1. Zn$_3$Si$_2$Sn$_3$GeSe$_{12}$ in R3: ML-r2SCAN+rVV10 effective mass of holes 1.3 mₑ
2. Tl3NbTe2S2 in Immm: ML-r2SCAN+rVV10 effective mass of holes 0.6 mₑ
3. BaGaAsO in P-1: ML-r2SCAN, averaged at 300 K, over all directions average hole effective mass 0.7 mₑ
4. AlSF in P3m1: ML-DFT-r2SCAN effective mass of holes 1.4 mₑ
5. AgHgS$_2$O$_8$ in C2/m: ML-DFT-r2SCAN effective mass of holes 2.4 mₑ
6. Sc$_2$MgB$_2$O$_7$ in Pmm2: ML-r2SCAN+rVV10, without spin-orbit coupling, averaged at 300 K, over all directions average hole effective mass 2.7 mₑ
7. NiSrY$_2$O$_6$ in P2$_1$/c: ML-r2SCAN+U effective mass of holes 4 mₑ
8. CrSO$_4$·2H$_2$O in C2/c: ML-r2SCAN+rVV10 effective mass of holes 18 mₑ
9. ZnTl$_2$GeS$_4$ in I$\bar{4}$2m: ML-r2SCAN+rVV10 effective mass of holes 0.6 mₑ
10. Mn$_2$CaF$_6$ in Ccce: ML-r2SCAN+U effective mass of holes 12 mₑ
11. MgGdTbGeH$_4$ in P3m1: ML-DFT-r2SCAN effective mass of holes 0.5 mₑ
12. SrNiF5 in C2/c: ML-r2SCAN+U effective mass of holes 2.6 mₑ
13. NpAcK$_2$Te$_4$ in P2/m: ML-r2SCAN+rVV10 effective mass of holes 1.2 mₑ
14. alpha-dibasic lead sulfate: ML-r2SCAN+rVV10 effective mass of holes 2.9 mₑ
15. Sc17Mo3ReO36 in P1: ML-DFT-r2SCAN effective mass of holes 21 mₑ
16. Be$_3$CdHgSe$_5$ in C222$_1$: ML-HSE06 + SOC effective mass of holes 0.7 mₑ
17. In$_5$La$_3$O$_{12}$ in Pm: ML-DFT-r2SCAN effective mass of holes 4 mₑ
18. InHo$_2$K$_3$O$_6$ in C2/m: ML-DFT-r2SCAN effective mass of holes 4 mₑ
19. YSrRbBr$_6$ in Cmme: ML-r2SCAN+rVV10 effective mass of holes 2.5 mₑ
20. Zn$_2$PbRb$_2$Se$_4$ in C2/m: ML-r2SCAN+rVV10 effective mass of holes 0.9 mₑ
21. Ni$_2$GaO$_5$B in Pbcn: ML-DFT-r2SCAN effective mass of holes 4 mₑ
22. MnBiLi$_4$O$_6$ in C2: ML-r2SCAN+U+rVV10 effective mass of holes 6 mₑ
23. AgBi3O2(VO4)2 in P1: ML-DFT-r2SCAN effective mass of holes 6 mₑ
24. V$_6$Mg$_{11}$O$_{26}$ in P$\bar{1}$: ML-r2SCAN+U effective mass of holes 14 mₑ
25. CdCON$_2$H$_4$Cl$_2$ in P$\bar{1}$: ML-r2SCAN+rVV10 effective mass of holes 4 mₑ
26. lutetium borate (LuBO$_3$) in C2/c: ML-DFT-r2SCAN effective mass of holes 4 mₑ
27. AcFSe in P-6m2: ML-r2SCAN+rVV10 effective mass of holes 1.2 mₑ
28. Mn$_4$Rb$_7$K$_7$I$_{22}$ in P1: ML-r2SCAN+U+rVV10 effective mass of holes 9 mₑ
29. InMgLiSe$_3$ in Cm: ML-r2SCAN+rVV10 effective mass of holes 1.0 mₑ
30. TiCr$_3$MgO$_8$ in Cm: ML-r2SCAN+U effective mass of holes 6 mₑ
31. B13H13BrO in P-1: ML-r2SCAN+rVV10 effective mass of holes 12 mₑ
32. PH4LuCl4 in C2/c: ML-r2SCAN+rVV10 effective mass of holes 4 mₑ